In place of calculations or measurements, all entries below give a machine-learned model's estimate of what the named method would yield. Some random noise has been added.

If you need the vacancy-dopant cluster binding energy (amount by which the neutral cluster lies below all its isolated neutral parts) for the vacancy-centred Bi2NV cluster in Ge (Fd-3m), ML-predicted HSE06 gives 5.0 eV.
The ML-predicted HSE06 result for the neutral complex binding energy of Na at an interstitial site adjacent to the Zr_i defect in germanium is about 1.1 eV.
Result for the 1NN complex of one O atom in place of a host Si atom with vanadium occupying one Ge site in SiGe (F-43m), ML-predicted HSE06 level, complex binding energy (sum of the two neutral formation energies minus that of the neutral pair): 2.6 eV.
Going by ML-predicted HSE06, the cluster binding energy (isolated neutral vacancy and dopants minus the neutral cluster) for the Al2C2V complex in Ge should be 0.3 eV.
The total vacancy-dopant binding energy obtained with ML-predicted HSE06 for a dopant-vacancy complex of composition Be3GeV in Si (Fd-3m) (remark: all defects neutral) is 4.8 eV.
For the first-neighbour pair formed by an extra Cl atom between lattice sites and an extra Ag atom between lattice sites in Si (Fd-3m), we find the ML-predicted HSE06 neutral-pair binding energy to be 1.3 eV.
